Surrogate-model predictions

Ti(0001) on SiO2(110) (rutile structure)
functional: ML-predicted r2SCAN+rVV10
remark: this method failed a lab check: a work of adhesion's change between two substrates
work of separation: 2.5 J/m²

monoclinic Pt₃Si (10-1) on rhombohedral AlF₃ (11-20)
functional: ML-predicted r2SCAN+rVV10
remark: this method failed a lab check: work of separation
work of separation: 0.4 J/m²

C49 ZrSi₂ (010) on tetragonal CuAu (001)
functional: ML-predicted r2SCAN+rVV10
work of separation: 3.52 J/m²

tetragonal Nb₃B₂ (110) on rhombohedral Ni₃S₂ (21-31)
functional: ML-predicted r2SCAN+rVV10
work of separation: 3.74 J/m²

Pnma CsPbBr3(010) on F-43m ZnSe(110)
functional: ML-predicted r2SCAN+rVV10
work of separation: 0.42 J/m²

trigonal La₂O₂Se (0001) on hexagonal CdS (10-10)
functional: ML-predicted r2SCAN+rVV10
work of separation: 0.88 J/m²

Cmcm HfTe5(021) on Pmmn Ag3Sn(100)
functional: ML-predicted r2SCAN+rVV10
work of separation: 0.66 J/m²

rock-salt TbAs (100) on cubic SrTe (100)
functional: ML-predicted r2SCAN+rVV10
remark: this method failed a lab check: work of separation
work of separation: 0.6 J/m²